Provenance: each value below was estimated by a machine-learned model emulating the named method, and none was calculated or measured. Some random noise has been added.

The surrogate HSE06 result for the neutral-pair binding energy of GaN with the P_N substitutional defect sitting right next to one Cl atom in place of a host N atom is about 1.15 eV.
In this work, the interfacial segregation energy (energy at the preferred interface site, taking the semiconductor interior as zero) for substitutional Bi on the Si site at the Si(111) face beneath a layer of Gd5Si3 (remark: an idealized interface) at the surrogate r2SCAN level is -2.1 eV.
For the relaxed interfacial work of separation for the Pd(001)/HfO2(210) (polar orthorhombic hafnia structure) interface after the addition of 13.1 atoms of H per square nanometre (remark: not checked against measurements), the surrogate r2SCAN value is about 0.5 J/m2.
For a single Ru interstitial at the interface between amorphous Lu2O3 and Ge(001) (remark: an idealized interface; a learned potential made the glass), the interfacial dopant segregation energy expected from surrogate r2SCAN is -0.1 eV.
The surrogate r2SCAN number for the energy of segregation (dopant at the optimal interface site minus dopant in the semiconductor) of a single Zn interstitial at the boundary between SiGe(110) and a film of Ca5Ge3 (relaxed from COD 1525750) (remark: an idealized interface) is about -2.5 eV.
Surrogate r2SCAN+rVV10 puts the interfacial work of separation for Cr(110) in contact with sinoite-type Si2N2O(010) across an interface containing N at 4.7 atoms per nm² (remark: this method failed its lab check) at 2.49 J/m².
The surrogate r2SCAN+rVV10 number for the film-substrate work of separation (including relaxation, with the impurity remaining on the surface where it is more stable) of Sb(0001) on wurtzite-type GaN(11-20) with 2.6 atoms of B per square nanometre where the two meet (remark: this method failed its lab check) is about 0.67 J/m².
Using surrogate r2SCAN, we find that the interface segregation energy (lowest-energy interface site minus semiconductor bulk site) for substitutional Se on the Si site located at the Si(110)/Mo3Ge boundary (remark: an idealized interface) is -2.3 eV.
For an overlayer of Ni(111) on TaN(001) (rock salt structure) with N at 4.2 atoms per nm² at the buried interface (remark: this method has passed no lab check, and failed one on pairs that react), the surrogate r2SCAN+rVV10 work of separation is 3.6 J/m².
Surrogate HSE06 pair binding energy (neutral charge states, negative if unbound) for a single N atom replacing O immediately neighbouring the As_Sn substitutional defect in SnO2 (P42/mnm): 2.3 eV.
Surrogate HSE06 predicts the complex binding energy (sum of the two neutral formation energies minus that of the neutral pair) for the nearest-neighbour configuration of a single Mo atom replacing Al and an interstitial C atom in θ-Al2O3 to be about 2.66 eV.
